# Neural-network predictions (not first-principles results)

| Formula | Space group | Method | Highest phonon frequency [cm-1] |
|---|---|---|---|
| Sr3Ge6O9N4 | P3 | ML-r²SCAN | 949 |
| Zr2PdIn2 | P63/mmc | ML-r²SCAN | 217 |
| BaLa2Cr2O7 | I4/mmm | ML-r²SCAN+U | 711 |
| Ni2Pt3S8 | C2/c | ML-r²SCAN+U | 390 |